Estimates from a network trained on simulations for materials that may not exist (not simulated directly):

the Y-Zr-Cr compound YZrCr4 (F-43m) was studied in ML-DFT-r2SCAN, where its estimated VBM–CBM gap equals 0.0 eV. amorphous Zr-N-Ta-Si (26 at.% N, 9 at.% Ta and 9 at.% Si, balance Zr) was studied in ML-DFT-r2SCAN (remark: a learned potential made the glass), where its mass density equals 7.2 g/cm3. Within ML-DFT-r2SCAN, Sr2Li6Be3Ge3S18 (Cm) is found to have a total (electronic + ionic) dielectric constant of 11. P63mc ZnO(11-20) on Fm-3m K2PtCl6(110) was studied in ML-r2SCAN+rVV10 with HSE06 band edges, where its E_v(ZnO) - E_v(K2PtCl6) equals 1.3 eV. Within ML-r2SCAN+rVV10, francium lanthanum chloride (Fr2LaCl5) (Pnma) is found to have a hole effective mass of 7 m0. The (101) surface plane of sodium copper rhodium sulfide (NaCu2RhS4) (I-4) was studied in ML-r2SCAN+rVV10, where its γ_surf equals 0.6 J/m². tetragonal CsReO4 (I41/a) was studied in ML-DFT-r2SCAN, where its clamped-ion dielectric permittivity ε(∞) equals 2.5. The (10-1) surface plane of lanthanum magnesium gallium oxide (LaMg2GaO5) (P21/c) was studied in ML-DFT-r2SCAN, where its γ_surf equals 1.2 J/m².